A fitted model's guesses for possibly hypothetical materials.

compound & symmetry & case & theory & remark & result \\
\hline
ZrB12 on β-Ga2O3(100) & - & - & ML-r²SCAN with HSE06 band edges & this method failed a lab check & electron barrier 0.1 eV \\
Ti$_{4}$CP$_{3}$ & P2/c & C–P antisite pair, charge: 0 & ML-r²SCAN & - & energy to exchange two nearby atoms 2.2 eV \\
CaSi$_{2}$B$_{2}$O$_{8}$ & Pbcn & Si$_\text{i}$ & ML-r²SCAN with HSE06 band edges & further charges may be stable & transition level above valence band (+1/0) 4.9 eV \\
orthorhombic CaAg(010)/orthorhombic RuGa$_{2}$(001) & - & - & ML-r²SCAN+rVV10 with HSE06 band edges & this method failed a lab check & electron barrier 0.9 eV \\
amorphous SiO2/HfO2 with an oxide layer of 75% Y and 25% Ti & - & - & ML-r²SCAN & a learned potential made the glass; this method failed a lab check; the HfO2 is largely crystalline & threshold shift -0.28 V \\
Pt$_{35}$SnS$_{36}$ & Pmm2 & (1 0 2)-oriented surface & ML-r²SCAN & - & surface energy 1.1 J/m2 \\
Mg$_{3}$Rh$_{2}$Cu & Cmmm & - & ML-r²SCAN & - & bulk modulus 110 GPa \\
C15H7Cl3N2OS & P-1 & - & ML-HSE & - & estimated band gap 3.0 eV \\
interface of β-AlIn$_{x}$Ga$_{1-x}$O$_{3}$ (x = 0.25) with β-Al$_{0.75}$In$_{0.5}$Ga$_{0.75}$O$_{3}$ (substrate: β-Al$_{0.25}$Ga$_{1.75}$O$_{3}$(010)) & - & - & an ML model of a dielectric-dependent hybrid + spin-orbit coupling & this method failed a lab check & electron barrier from the first layer into the second -0.7 eV \\
ordered Mg$_{0.9375}$Zn$_{0.0625}$Se$_{0.5}$S$_{0.5}$ & Fmm2 & - & ML-r²SCAN & - & hole mass 1.4 m_e \\
NaScSnN$_{2}$ & P6$_{3}$mc & Gd$_\text{Na}$ & ML-HSE & further charges may be stable; 4f levels left out & transition level above valence band (0/-1) 1.8 eV \\
amorphous Si83Y17 oxynitride with 17% N & - & - & ML-r²SCAN+rVV10 & a learned potential made the glass & Young's modulus 95 GPa \\
CoW$_{3}$Mn$_{2}$(PO$_{4}$)$_{6}$ & R3 & - & ML-r²SCAN+U & - & formation energy -2.3 eV/atom \\
Mo & Im-3m & dilute Rh solute & ML-r²SCAN & - & heat of solution from its element 0.6 eV \\
SnMgSe$_{3}$ & P2/m & - & ML-HSE & - & estimated band gap 0.9 eV \\
FrKSrI$_{2}$O$_{7}$ & P2$_{1}$/m & - & ML-r²SCAN & - & estimated band gap 3.7 eV \\
Li$_{2}$NbBi$_{2}$F$_{14}$ & C2/m & - & ML-r²SCAN & - & estimated band gap 0.0 eV \\
Te$_{48}$Ge$_{45}$S$_{7}$ glass & - & - & ML-r²SCAN+rVV10 & a learned potential made the glass & Young's modulus 28 GPa \\
SiO$_{2}$/HfO$_{2}$ (amorphous, oxide dipole layer with Sc/In = 75/25) & - & - & ML-r²SCAN & a learned potential made the glass; this method failed a lab check; the HfO2 is largely crystalline & threshold shift -0.11 V \\
BiSn$_{8}$O$_{7}$ & Cmmm & migration of the O interstitial, path: the easiest & ML-r²SCAN on a learned potential's paths & - & migration barrier 0.7 eV \\
Be$_{3}$Ti/ZrO$_{2}$, interfacial oxygen 4.5 nm⁻² & - & - & ML-r²SCAN & a learned potential made the glass; this method failed a lab check & effective work function 3.7 eV \\
Tl2Sr2TiNb2O10 & R3 & - & ML-r²SCAN & without LO-TO splitting & highest zone-center phonon frequency 851 cm-1 \\
fcc Ag & - & Sc as a dilute alloying solute & ML-r²SCAN & - & heat of solution from its element -0.5 eV \\
YAg2Mg3 & P6/mmm & (10-11) surface & ML-r²SCAN & - & work function 3.6 eV \\
GaAs0.6875P0.3125/Al0.5Ga0.5As on GaAs(001) & - & - & ML-HSE06 + spin-orbit coupling & this method failed a lab check & electron barrier from the first layer into the second 0.2 eV \\
interface of SrZr$_{x}$Ti$_{1-x}$O$_{3}$ (x = 0.25) with CaSnO$_{3}$ (substrate: SrTiO$_{3}$(001)) & - & - & an ML model of a dielectric-dependent hybrid + spin-orbit coupling & this method failed a lab check & electron barrier from the first layer into the second 0.6 eV \\
Ni3Ge on GaSb(001) & - & - & ML-r²SCAN with HSE06 band edges & this method failed a lab check & electron barrier 0.4 eV \\
SnPd$_{3}$Al$_{6}$ & R$\bar{3}$m & - & ML-r²SCAN & - & plasma frequency 5.3 eV \\
Li$_{5}$TcN$_{4}$ & Pmmn & H$_\text{i}$ & an ML model of the study of a defect (r²SCAN, against HSE06's band edges) & further charges may be stable & defect's formation energy in mid-gap, under the growth that favours it 0.8 eV \\
Zn$_{2}$HfO$_{4}$ & Fd$\bar{3}$m & - & ML-r²SCAN & - & static dielectric constant 16 \\
monolayer WSe2 on Pt3Sn(111) & - & - & ML-r²SCAN+rVV10 & - & unrelaxed work of separation 0.8 J/m² \\
Pm-3m TbZn(111) on Fm-3m Cu(100), fit 3 & - & - & ML-r²SCAN+rVV10 & this method failed a lab check & work of separation 2.9 J/m² \\